Surrogate-model predictions for known or invented materials (not first-principles results)

tetragonal ZrO₂(100)/CuCl(110) interface; ML-r2SCAN+rVV10 with HSE06 band edges; hole barrier from ZrO₂ into CuCl: -2.96 eV